ML estimates for known or invented materials (not first-principles results):

Within ML-r2SCAN meta-GGA, NiZr2O5 (Cmcm) is found to have an electron density-of-states effective mass of 6.5 m_0.
Within ML-r2SCAN+rVV10, NaBe3As5 (Cm) is found to have an electron density-of-states effective mass of 0.90 m_0.
Within ML-r2SCAN meta-GGA, Ag2SbGaS4 (Pmn21) is found to have an electron density-of-states effective mass of 1.02 m_0.
Gd5NbMoO12 (P-1) was studied in ML-r2SCAN+U, where its electron density-of-states effective mass equals 7.2 m_0.
Within ML-r2SCAN+rVV10, Sr2GaSbSe5 (Cmc21) is found to have an electron density-of-states effective mass of 0.36 m_0.
Within ML-r2SCAN+rVV10, CsSrBrCl2 (P4/mbm) is found to have an electron density-of-states effective mass of 0.39 m_0.
YPuO4 (R-3m) was studied in ML-r2SCAN+U, where its electron density-of-states effective mass equals 5.9 m_0.
Within ML-r2SCAN+rVV10, Al14H12O8SeZn (P2/c) is found to have an electron density-of-states effective mass of 1.84 m_0.